Wherever a method is named below, the value is a machine-learned estimate of what it would give, not a calculation or measurement. Some random noise has been added.

The value we adopt for the ML-predicted r2SCAN segregation energy (final minus initial energy as the dopant leaves the semiconductor interior for the best interface site) of Ni at an interstitial site at the Ge(001) face beneath a layer of Sr (remark: an idealized interface) is -1.19 eV.
Our ML-predicted HSE06 estimate of the binding energy (cost of moving the two defects far apart, all species neutral) for SnO2 (P42/mnm) containing the Ru-on-Sn substitution and one Fe atom in an interstitial position as nearest neighbours is about 2.65 eV.
Note that the ML-predicted HSE06 pair binding energy for a complex of Bi occupying one O site and the Si_O substitutional defect at nearest-neighbour separation in α-Al2O3 (remark: all defects neutral) is 2.0 eV.
With the ML-predicted HSE06 functional, the incremental interstitial binding energy for a single Li interstitial attached to a vacant site bordered by four C in substitutional positions in Ge (Fd-3m) (remark: all defects neutral) works out to about 2.7 eV.
Q: What is the ML-predicted r2SCAN segregation energy (dopant energy at the best interface site minus that inside the semiconductor) for an extra Ta atom between lattice sites at the plane of contact between ZrSi2 and Ge(110) (remark: an idealized interface)? A: -2.9 eV.
The entry for a single As4V defect in Si (Fd-3m) with an extra Pd atom between lattice sites attached (remark: all defects neutral) records the ML-predicted HSE06 interstitial trapping energy as 1.9 eV.
With exchange and correlation described by ML-predicted HSE06, the binding energy (energy released when two neutral defects form a neutral pair) for an empty O lattice site as a nearest neighbour of the S interstitial in wurtzite BeO is 10.5 eV.
The value we adopt for the ML-predicted r2SCAN solute segregation energy (energy with the dopant at its preferred interface site less that with it in the semiconductor) of a single W interstitial located at the Si(110)/Lu boundary (remark: an idealized interface) is about -3.3 eV.
Based on ML-predicted HSE06, the neutral complex binding energy for the Hf_i defect adjacent to a single La atom replacing Ge in SiGe (F-43m) is estimated at about 2.4 eV.
Question: For a vacancy with three In and one Ge on neighbouring lattice sites in silicon, what is the total neutral-cluster binding energy in ML-predicted HSE06? Answer: 5.57 eV.
